Estimated by a model fitted to DFT

ML-HSE06 predicts that the 1NN complex of As on the O sublattice with the S-on-O substitution in α-quartz SiO2 (remark: shallow levels aren't counted) has a E(+3/+2) − E_VBM of 0.49 eV.
estimated HSE06 gives the Nb-on-Hf substitution in the first coordination shell of Na at an interstitial site in monoclinic HfO2 (space group P21/c) (remark: shallow levels aren't counted) a +2/+1 thermodynamic level (from VBM) of 3.49 eV.
ML-predicted HSE06 predicts that Ca on Ge's site next to Ca on Ge's site in tetragonal GeO2 (remark: shallow levels aren't counted) has a transition level above valence band (-2/-3) of 2.1 eV.
estimated HSE06 predicts that substitutional Zn on the W site directly beside an extra F atom between lattice sites in bulk 2H-WSe2 (remark: shallow levels aren't counted) has a 0/-1 thermodynamic level (from VBM) of 0.12 eV.
ML-HSE06 gives a complex of Fe in place of one In atom and Sb replacing an In atom in bixbyite In2O3 (space group Ia-3) (remark: shallow levels aren't counted) a thermodynamic charge transition level (+2/+1) from the valence band of 1.69 eV.
ML-estimated HSE06 predicts that one Mg atom in place of a host B atom next to substitutional C on the N site in BN (space group F-43m) (remark: shallow levels aren't counted) has a transition level above valence band (+2/+1) of 0.39 eV.
ML-predicted HSE06 predicts that a single Ge atom replacing Si and Cl substituting for O side by side in zircon-type ZrSiO4 (remark: shallow levels aren't counted) has a (+1/-1) level measured from the valence band maximum of 5.04 eV.
ML-HSE06 predicts that a complex of Be on the Ga sublattice and an interstitial Ni atom at nearest-neighbour separation in β-Ga2O3 (remark: shallow levels aren't counted) has a transition level above valence band (+2/+1) of 0.21 eV.
ML-HSE06 gives an interstitial N atom and an interstitial N atom on neighbouring sites in diamond (remark: shallow levels aren't counted) a 0/-2 level relative to the VBM of 4.82 eV.
ML-predicted HSE06 predicts that O in place of one Si atom next to Zn replacing a Si atom in c-Si (remark: shallow levels aren't counted) has a 0/-1 charge-state transition energy above the VBM of 1.09 eV.
ML-HSE06 gives the first-neighbour pair formed by substitutional La on the Si site and the Fe_i defect in sinoite (Si2N2O) (remark: shallow levels aren't counted) an energy of the +1/0 transition above the valence band top of 1.71 eV.
ML-predicted HSE06 predicts that Fe on Al's site next to Hf on Al's site in wurtzite AlN (space group P63mc) (remark: shallow levels aren't counted) has a 0/-1 charge-state transition energy above the VBM of 5.11 eV.
ML-HSE06 predicts that substitutional zinc on the silicon sublattice paired with the silicon vacancy in hafnon, HfSiO4 (remark: shallow levels aren't counted) has a ε(-1/-2) above the valence band maximum of 2.06 eV.
ML-estimated HSE06 predicts that a single N atom replacing Ge immediately neighbouring the Fe_i defect in zinc-blende SiGe (space group F-43m) (an ordered alloy) (remark: shallow levels aren't counted) has a 0/-1 ionization level above the VBM of 0.87 eV.
ML-HSE06 predicts that the 1NN complex of one Mn atom in an interstitial position with a vacant Al site in α-Al2O3 (space group R-3c) (remark: shallow levels aren't counted) has a -2/-3 level relative to the VBM of 7.24 eV.
estimated HSE06 gives As on Sc's site next to a vacancy of Sc in bixbyite Sc2O3 (remark: shallow levels aren't counted) a ε(-3/-5) − E_V of 5.25 eV.
ML-HSE06 predicts that Ca on Si's site next to interstitial O in 4H-SiC (remark: shallow levels aren't counted) has a ε(-1/-2) − E_V of 2.02 eV.
ML-predicted HSE06 gives Ge on Zr's site next to Zn on Zr's site in monoclinic ZrO2 (remark: shallow levels aren't counted) a location of ε(-2/-4) above the valence band edge of 4.03 eV.
surrogate HSE06 predicts that the K_Mo-V_S complex in 2H-MoS2 (space group P63/mmc) (remark: shallow levels aren't counted) has an energy of the -1/-2 transition above the valence band top of 1.01 eV.
estimated HSE06 gives a nearest-neighbor pair of Na in place of one La atom and In on the La site in hexagonal La2O3 (remark: shallow levels aren't counted) a transition level above valence band (-2/-4) of 4.87 eV.
surrogate HSE06 predicts that a complex of Mn substituting for Ga and P at a N site in wurtzite GaN (remark: shallow levels aren't counted) has a 0/-1 charge-state transition energy above the VBM of 2.12 eV.
surrogate HSE06 gives the nearest-neighbour pair of a vacancy left by a missing Ga atom and the Be_Ga substitutional defect in crystalline InGaZnO4, with Ga and Zn ordered in rows (remark: shallow levels aren't counted) an energy of the +2/+1 transition above the valence band top of 0.04 eV.
estimated HSE06 gives a complex of the N vacancy and a Li atom at an interstitial site in β-Si3N4 (remark: shallow levels aren't counted) a transition level above valence band (+2/0) of 1.82 eV.
ML-estimated HSE06 gives Hf substituting for Mg beside a F atom occupying an O site in rock-salt MgO (remark: shallow levels aren't counted) a position of the +3/+2 level above the VBM of 4.63 eV.